Compound	Symmetry	System	Theory	Remark	Result
amorphous gallium-germanium-arsenic-antimony (55 at.% Ga, 10 at.% Ge, 5 at.% As and 30 at.% Sb)	-	-	an ML model of a learned potential	-	dens. 5.17 g/cc
Ta2SbO7	Pna21	-	ML-r²SCAN+rVV10	-	predicted band gap 2.70 eV
monoclinic Ag7 Al3 Ca2 Ga2	P2	V_{Al}^0 center, in the aluminum-rich limit	ML-r²SCAN	-	defect formation energy 1.15 eV
orthorhombic Cu1 O4 Tb2	Cmce	(110)-oriented surface	ML-r²SCAN+U	4f levels left out	VBM depth below vacuum 4.73 eV